Neither calculated nor measured, every value below is a machine-learned model's estimate of what the named method would find. Some random noise has been added.

The surrogate r²SCAN result for the segregation energy (energy change on moving the dopant from inside the semiconductor to its most stable interface site) of the chromium interstitial where Er5Si3 meets Si(111) (remark: an idealized interface) is -2.3 eV.
Surrogate r²SCAN | an interstitial aluminum atom at the buried interface of MoNi3 (relaxed from COD 1522820)-covered Si(110) (remark: an idealized interface) | segregation energy (negative when the best interface site is more stable than a site inside the semiconductor) | -2.85 eV
Surrogate r²SCAN predicts the best-site segregation energy (interface minus semiconductor interior) for the Al_Ge substitutional defect in the interfacial region of PdGe (MnP type)/Ge(111) (remark: an idealized interface) to be about -1.3 eV.
The dopant segregation energy (positive if the dopant prefers the semiconductor interior to every interface site) for the nitrogen-on-Si substitution at the Ru/SiGe(100) interface (remark: an idealized interface), according to surrogate r²SCAN, is -1.8 eV.
With exchange and correlation described by surrogate r²SCAN, the interfacial dopant segregation energy for the hafnium interstitial at the interface of SiGe(100) with an overlayer of Ta2Si (remark: an idealized interface) is -3.57 eV.
Here the segregation energy (negative when the best interface site is more stable than a site inside the semiconductor) for one tellurium atom in place of a host Ge atom at the buried interface of YCu2-covered Ge(100) (remark: an idealized interface) is given by surrogate r²SCAN as about -3.2 eV.
Result for the silver interstitial sitting between the PdIn (CsCl type) film and the Ge(100) surface (remark: an idealized interface), surrogate r²SCAN level, dopant segregation energy (best interface site relative to the semiconductor interior, negative if the interface is preferred): about -2.0 eV.
[surrogate r²SCAN] The segregation energy (negative when the best interface site is more stable than a site inside the semiconductor) for an extra copper atom between lattice sites sitting between the HfN film and the Si(100) surface (remark: an idealized interface) is about -1.28 eV.
